Please note that all values here are machine-learned estimates of the indicated method's results, not actual calculations or measurements. Some random noise has been added.

For Li on the Cu sublattice and substitutional Sc on the Cu site in adjacent positions in the cuprite Cu2O lattice, the ML-estimated HSE06 association energy (energy released on pairing, with all species neutral) is 0.86 eV.
The minimum segregation energy (interface minus semiconductor interior, at the most favourable site) that ML-estimated r2SCAN assigns to interstitial H at the interface between NiAs2 and Si(001) (remark: an idealized interface) is -1.0 eV.
This section concerns interstitial Pd immediately neighbouring an interstitial Ru atom in ZrSiO4 (I41/amd), whose association energy (energy released on pairing, with all species neutral) in ML-estimated HSE06 is 1.0 eV.
In the ML-estimated HSE06 description of Fe at a site normally held by Ge next to one Ag atom in an interstitial position in SiGe, ordered as zinc blende (the real alloy is random) (remark: all defects neutral), the defect-defect binding energy is 1.50 eV.
Method: ML-estimated r2SCAN; property: interfacial work of separation (both surfaces relaxed, impurity retained by the one that binds it more strongly); structure: the interface between Pd(111) and Pt-ended delafossite-type PtCoO2(0001) containing 8.3e14 O atoms per square centimetre (remark: not checked against measurements); value: about 2.59 J/m2.
In the case of the interface between TiN(001) and Mo-ended A15-type Mo3Si(110) containing 1.3e15 Cl atoms per square centimetre (remark: this method has passed no lab check, and failed one on pairs that react), the interfacial work of separation from ML-estimated r2SCAN+rVV10 is about 1.82 J/m2.
We report the ML-estimated HSE06 pair binding strength (energy by which the neutral pair lies below its separate neutral constituents) for interstitial Ag paired with a single Ni interstitial at nearest-neighbour distance in silicon as about 0.7 eV.
Based on ML-estimated HSE06, the neutral complex binding energy for the nearest-neighbour pair of the Au_Si substitutional defect and a single Li atom replacing Si in Si is estimated at 1.4 eV.
The table lists the ML-estimated HSE06 pair binding energy (neutral charge states, negative if unbound) for the 1NN complex of the Ta_Ge substitutional defect with Ta substituting for Si in SiGe as about 2.09 eV.
Modelling a pair of adjacent defects in wurtzite GaN comprising one H atom in an interstitial position and substitutional Sb on the N site (remark: all defects neutral) with ML-estimated HSE06, one finds that the pairwise binding energy is 0.57 eV.
Estimated interfacial work of separation (both surfaces relaxed, impurity retained by the one that binds it more strongly) for Hf-ended HfB2(0001) (aluminium diboride structure) covered first with 0.86 ML of O and then with Pb(111) (remark: not checked against measurements) (ML-estimated r2SCAN): 0.4 J/m2.
Question: For an overlayer of Cu(001) on α-MoB-type MoB(112) with 9.1e14 Cl atoms per square centimetre at the buried interface (remark: not checked against measurements), what is the work of separation after relaxation in ML-estimated r2SCAN? Answer: 0.80 J/m2.
System: a pair of adjacent defects in germanium comprising the S-on-Ge substitution and Sn substituting for Ge; functional: ML-estimated HSE06; binding energy (separated minus paired, all defects neutral): 0.8 eV.
Note on the Mg3SbV complex in Ge: total association energy (energy released when the vacancy and all dopants come together, all species neutral) with ML-estimated HSE06 is 4.9 eV.
